All results below come from a machine-learned surrogate that estimates what the named method would give; none is a calculation or measurement. Some random noise has been added.

The short answer is that the ML-predicted HSE06 neutral-state binding energy for Nb at an interstitial site and a single Pt atom replacing Ge side by side in Ge is 1.4 eV.
Applied to SiGe containing Zn at a site normally held by Ge and a single S interstitial as nearest neighbours, ML-predicted HSE06 gives the pair dissociation energy (energy needed to split the neutral pair into isolated neutral defects) as about 1.5 eV.
The ML-predicted HSE06 value of the binding energy (cost of moving the two defects far apart, all species neutral) for the Hf_Si substitutional defect immediately neighbouring Fe at a site normally held by Si in SiGe is about 0.38 eV.
Within ML-predicted HSE06, the neutral-pair binding energy (positive when the pair is more stable than its separate neutral parts) for a defect pair in Si with the Zr-on-Si substitution next to Zr at a site normally held by Si comes to 2.35 eV.
